Approximate values: calculated results with some random noise added.

For the migration barrier in all three dimensions for S migration by the vacancy mechanism in Si (Fd-3m, diamond-cubic, on Si's site, paired with a vacancy of Si, charge 0) (remark: By r2SCAN's final energies the form with 2 unpaired electrons is 0.03 eV lower, but its own barrier failed a test; By HSE06's final energies the form with 2 unpaired electrons is 0.12 eV lower, but its own barrier failed a test), the approximate r2SCAN value is 1.87 eV.
Approximate r2SCAN grain boundary segregation energy for the lowest-energy site for Al in the Pt matrix (T = 750 K): -0.54 eV.
For an InOCl/BN van der Waals heterostructure, the approximate r2SCAN+rVV10 with HSE06 band edges conduction band step from BN to InOCl is -3.25 eV.
When an amorphous Hf0.50Si0.50 contact on Si (sample 3) with B at void site 2 of the film, next to 3 Hf and 5 Si atoms is treated with approximate HSE06 (VASP, unrelaxed, k points: 2, spin orbit: False), the electron SBH shift is 0.11 eV.
Our approximate r2SCAN estimate of the impurity transfer energy from bulk InP to bulk In0.5Al0.5As for the Si-for-Al or Si-for-In substitution at the heterointerface of In0.5Al0.5As on (001)-oriented InP (1.43×10¹⁴ per cm²) is about 0.27 eV.
Based on approximate HSE06, the E_b (isolated defects minus complex) for neutral defects for the complex formed by a hafnium-on-aluminum substitution and a magnesium-on-aluminum substitution (Hf(Al)–Mg(Al)) in alpha-Al2O3 (R-3c) is estimated at about 6.4 eV.
For a system consisting of the complex formed by a carbon-on-nitrogen substitution and a magnesium-on-silicon substitution (C(N)–Mg(Si)) in β-Si3N4 (remark: C_N–Mg_Si can rearrange into a lower defect), the approximate r2SCAN ε(0/−) − E_v is 1.38 eV.
